# Values estimated by a neural network for possibly hypothetical materials (not simulated directly)

Al3 Ga4 Mg1 (110) [Pmma, orthorhombic] was studied in ML-r2SCAN, where its ΔE_O* (r2SCAN) equals -1.4 eV.

SnS₂(0001) [P3̄m1] covered by SrCu₂O₂(100) [I4₁/amd] was studied in ML-r2SCAN+rVV10 with HSE06 band edges, where its VBO (film − the substrate) equals 1.2 eV.

Within ML-r2SCAN, glassy Si₃₄.₄Al₃.₂Y₂.₄O₂₅.₈N₃₄.₂ (remark: a learned potential made the glass) is found to have a static k value of 8.

R3m GeTe(11-20) on Pca21 ZrO2(100) was studied in ML-r2SCAN+rVV10 (remark: this method failed a lab check), where its ideal work of separation equals 0.5 J/m².

Within ML-r2SCAN+rVV10 and HSE06, Co1 Cs2 Se2 [Ibam, orthorhombic] is found to have a static dielectric constant of 7.

Within ML-r2SCAN+U, Ba4GdIr3O12 [C2/m] is found to have a predicted band gap of 0.0 eV.

Within ML-r2SCAN+rVV10 with HSE06 band edges, Pm-3m NiAl(110) on P-3m1 Er2O2Se(01-11) (remark: this method failed a lab check; 4f levels left out) is found to have an electron barrier height of 1.4 eV.

Within ML-r2SCAN, Co3 Ir1 [C2/m, monoclinic] is found to have a shear elastic modulus of 105 GPa.